Estimates, from a fitted model

Columns: ML-estimated Poisson's ratio; ML-estimated average volume per atom [Å³ per atom]
Si0.42Ge0.58O2 (Pbcn, orthorhombic): 0.24, 8.52
Cd2Rh: 0.33, 19.65
GdI2.55Cl0.45: 0.29, 39.0
BaF3: 0.33, 15.53
Sn0.8Pb0.2 (I41/amd, tetragonal): 0.36, 28.2
Imm2 GeH2Ni2O5: 0.27, 9.23
Ti2SnSi: 0.27, 17.47
K10SnRb2O8: 0.30, 21.4